Estimates, from a fitted model

Columns: ML-estimated volume per atom [Å³]; ML-estimated total thermal conductivity [W/(m K)]; ML-estimated Debye temperature θ_D [kelvin]; ML-estimated highest zone-centre phonon frequency [cm⁻¹]
NiH8Br2O10 | 10.39, 1.42, 330, 2610
Ba2Ti4Sb3Bi3O22 | 13.30, 1.56, 400, 844
Sr3Cr3P4F16 | 15.36, 1.50, 310, 696
SnCe2MnS5 | 22.6, 0.96, 260, 331
TaKSi3O9 | 14.25, 2.52, 480, 1161
Y2VGa | 22.9, 3.52, 280, 225
K3TbGe2O7 | 16.55, 1.84, 360, 841
KCl2F | 24.2, 0.93, 190, 466
Er2Au | 24.8, 9.1, 190, 145
KB2H14C3NO | 9.22, 1.79, 330, 3124
CsSmP4O12 (P21/c) | 14.51, 1.64, 370, 1241
Tl2RuN3F3O5 | 15.58, 0.77, 170, 1419
Pb0.08Sn0.92S0.92 | 24.8, 0.86, 210, 272
Y0.2Ti0.8B2 | 9.22, 70, 1100, 862
TiP2C4N2Br2O6 | 19.44, 3.11, 220, 2089
Tb2.1Gd0.9CoGe2 (Pnma) | 22.1, 1.66, 270, 236
Co2.1Fe0.9Sn2S2 | 15.77, 2.33, 350, 389
ZrSn2Ru | 19.58, 7.1, 290, 235
K4Sn2Te5 | 39.3, 0.62, 140, 189
B3Ba3ClCu2O9 | 14.71, 2.83, 330, 1428
Ag2Hg7As8I6 | 29.0, 0.458, 130, 247
Sb2Pd4O9 | 11.98, 10.3, 390, 720
Tl2AuBr3 | 30.9, 0.294, 100, 157
CsGaHg2O4 | 19.11, 1.33, 170, 783